Machine-learning estimates for known or invented materials (not simulated directly)

crystal, space group, case, method, remark, result
TiN(001) on Sr-ended SrSnO3(010) (orthorhombic perovskite structure), -, -, ML-r2SCAN+rVV10 with HSE06 band edges, -, n-type Schottky barrier -0.36 eV
strontium molybdenum oxide (Sr2MoO5), "Pnma, no. 62", "neutral missing strontium atom, Sr-rich growth conditions", ML-r2SCAN, -, formation enthalpy 8.88 eV
Bi6PoTe2, P-3m1, -, ML-r2SCAN+rVV10, -, plasma frequency 1.11 eV
Ba-Au-Cd compound BaAu4Cd4, "P4_2/nmc, no. 137", (101) facet, ML-r2SCAN+rVV10, -, surface formation energy 0.89 J/m2
"junction between In0.0625Al0.4375Ga0.5P and Al0.875In0.125P, pseudomorphic on GaAs0.25P0.75(001)", -, -, ML-HSE06 + SOC, this method failed a lab check, valence-band offset (first layer minus the second layer) 0.24 eV
amorphous TeO2-PbO (molar ratio 74:26), -, -, ML-r2SCAN+rVV10, a learned potential made the glass, density 6.30 g/cm^3
praseodymium indium tungsten oxide (Pr6In3W2O8), "Pbcn, no. 60", -, ML-r2SCAN+rVV10, -, formation enthalpy -2.46 eV atom⁻¹
BaO2(001)/NdRhO3(001) stack, -, -, ML-r2SCAN+rVV10, this method failed a lab check, ideal work of separation 1.06 J/m2
lead indium oxide (PbIn8O8), "Fm-3m, no. 225", -, ML-r2SCAN, -, estimated energy gap 0.00 eV
Nd2O2Te(101)/Sb2Te(0001) stack, -, -, ML-r2SCAN+rVV10, this method failed a lab check, ideal work of separation 0.46 J/m2
Ti-Pd-Pt compound Ti6Pd5Pt, "Pnma, no. 62", -, ML-r2SCAN, -, plasma frequency 3.49 eV
"junction between InAs and Hg0.3125Mg0.6875S0.5Se0.5, pseudomorphic on GaSb(110)", -, -, ML-HSE06 + SOC, this method failed a lab check, valence-band offset (first layer minus the second layer) 1.14 eV